Approximate values from a learned model for known or invented materials (not calculations).

## WAl6O12 [P-31c]
ML-hybrid DFT (HSE06) results
predicted band gap: 4.11 eV

## V2NaS3 [Cmcm]
ML-hybrid DFT (HSE06) results
predicted band gap: 0.65 eV

## AsLa2Se3 [Immm]
ML-hybrid DFT (HSE06) results
predicted band gap: 0.00 eV

## CuCoGeS4 [Imma]
ML-hybrid DFT (HSE06) results
predicted band gap: 1.20 eV